Values estimated by a neural network for possibly hypothetical materials (not calculations)

When Te12W5Zn2 [Pmn21] is calculated with ML-hybrid DFT (HSE06), the predicted bandgap energy is 0.9 eV.

When TiNi2Ga on AlN(10-10) is calculated with ML-r2SCAN with HSE06 band edges (remark: this method failed a lab check), the φ_Bn is 2.6 eV.